Machine-learning estimates, not calculations

I4/mmm In(101)/R-3m PdCoO2(01-15) interface by ML-r2SCAN+rVV10 → work of separation (WoS) 2.59 J m⁻²
R-3m Sb(01-15)/F-43m GaSb(110) interface by ML-r2SCAN+rVV10 (remark: this method failed a lab check: work of separation) → work of separation (WoS) 0.46 J m⁻²
I4/mmm In(110)/C2/m Ga4GeO8(001) interface by ML-r2SCAN+rVV10 (remark: this method failed a lab check: work of separation) → work of separation (WoS) 0.94 J m⁻²
R-3m BaNiF6(10-10) on P63mc CdSe(10-10) by ML-r2SCAN+rVV10 → work of separation (WoS) 0.58 J m⁻²